Machine-learning estimates, not calculations

ML-r2SCAN+rVV10 gives FePt (101) [P4/mmm] on ZrIr3 (100) [Pm-3m] a work of separation of 4.4 J/m2.

ML-r2SCAN+rVV10 gives Ca3PN (110) [Pm-3m] on IrSb3 (110) [Im-3] a work of separation of 1.7 J/m2.

ML-r2SCAN+rVV10 predicts that HfTe5 (010) [Cmcm] on Hf5Si3 (0001) [P63/mcm] has a work of separation of 1.9 J/m2.

ML-r2SCAN+rVV10 predicts that TaN (11-20) [P-62m] on RbSmSe2 (10-14) [R-3m] (remark: this method failed a lab check: work of separation) has a work of separation of 0.7 J/m2.

ML-r2SCAN+rVV10 predicts that HfO2 (011) [Pbca] on BN (110) [F-43m] has a work of separation of 1.3 J/m2.

ML-r2SCAN+rVV10 gives HoS (100) [Fm-3m] on Hf5Te4 (110) [I4/m] a work of separation of 1.1 J/m2.

ML-r2SCAN+rVV10 gives Co2FeAl (100) [Fm-3m] on Ca2AsI (10-14) [R-3m] (remark: this method failed a lab check: work of separation) a work of separation of 1.6 J/m2.

ML-r2SCAN+rVV10 gives Nb2Se (001) [C2/m] on AuSn (10-11) [P63/mmc] a work of separation of 1.1 J/m2.

ML-r2SCAN+rVV10 gives P63/mmc Co(0001) on P4/nmm BiOI(001) (remark: this method failed a lab check: work of separation) a work of separation of 0.6 J/m2.

ML-r2SCAN+rVV10 predicts that P42/mnm Ti2N(110) on P-3m1 Zr5Te6(11-20) has a work of separation of 2.5 J/m2.

ML-r2SCAN+rVV10 predicts that CuPd(110) on Al-ended Ti3AlC2(0001) (312 MAX structure) (remark: this method has passed no lab check, and failed one on pairs that react) has a work of separation of 4 J/m2.

ML-r2SCAN+rVV10 predicts that SrZrO3 (010) [Pnma] on KMgH3 (100) [Pm-3m] has a work of separation of 0.9 J/m2.

ML-r2SCAN+rVV10 gives TaO2 (100) [P42/mnm] on SrGeTeO6 (11-22) [P312] (remark: this method failed a lab check: work of separation) a work of separation of 2 J/m2.

ML-r2SCAN+rVV10 predicts that TiAl3 (001) [I4/mmm] on Ba2In2O5 (100) [Ima2] (remark: this method failed a lab check: work of separation) has a work of separation of 3.3 J/m2.

ML-r2SCAN+rVV10 gives MoO2 (10-1) [P21/c] on CoSi2 (110) [Fm-3m] a work of separation of 2 J/m2.

ML-r2SCAN+rVV10 gives Rb2Se (110) [Fm-3m] on Sc2Se3 (001) [Fddd] a work of separation of 0.7 J/m2.

ML-r2SCAN+rVV10 predicts that Pm-3m Ti3AlC(100) on Im-3m Ra(110) has a work of separation of 1.3 J/m2.

ML-r2SCAN+rVV10 predicts that F-43m AlP(100) on R-3m KSmS2(10-14) has a work of separation of 0.8 J/m2.

ML-r2SCAN+rVV10 predicts that Be (0001) in contact with C40-type NbSi2 (11−21) (remark: this method has passed no lab check, and failed one on pairs that react) has a work of separation of 2.9 J/m2.

ML-r2SCAN+rVV10 gives W2C (111) [Pbcn] on WSi2 (001) [I4/mmm] a work of separation of 4.4 J/m2.

ML-r2SCAN+rVV10 gives Rb2Se (111) [Fm-3m] on HfSe2 (0001) [P-3m1] a work of separation of 0.2 J/m2.

ML-r2SCAN+rVV10 gives CoSi (110) [P213] on Hf5Ge3 (10-10) [P63/mcm] a work of separation of 4 J/m2.

ML-r2SCAN+rVV10 gives TiRe (110) [Pm-3m] on Pd4S (100) [P-421c] a work of separation of 4.9 J/m2.

ML-r2SCAN+rVV10 gives P63/mmc CrSb(10-10) on P63/mmc WSe2(0001) (remark: this method failed a lab check: work of separation) a work of separation of 0.3 J/m2.

ML-r2SCAN+rVV10 predicts that Cu3Au (111) in contact with GeO2 (100) (rutile type) (remark: this method failed a lab check: a work of adhesion's change between two substrates) has a work of separation of 0.7 J/m2.

ML-r2SCAN+rVV10 predicts that CaO2H2 (0001) [P-3m1] on YPO4 (100) [I41/amd] has a work of separation of 0.5 J/m2.

ML-r2SCAN+rVV10 gives Fddd TiGe2(111) on P63/mmc MnSb(10-10) a work of separation of 1.5 J/m2.

ML-r2SCAN+rVV10 gives R-3m RbTmS2(0001) on F-43m AlAs(110) a work of separation of 0.2 J/m2.

ML-r2SCAN+rVV10 predicts that HfW2 (111) [Fd-3m] on TiRu (100) [Pm-3m] has a work of separation of 5.3 J/m2.

ML-r2SCAN+rVV10 gives LaSF (001) [P4/nmm] on AgCl (100) [Fm-3m] a work of separation of 0.9 J/m2.

ML-r2SCAN+rVV10 gives CsPbF3 (100) [Pm-3m] on SrTe (100) [Fm-3m] a work of separation of 0.7 J/m2.

ML-r2SCAN+rVV10 gives YAg (110) [Pm-3m] on Ru2Si (010) [Pnma] a work of separation of 3.4 J/m2.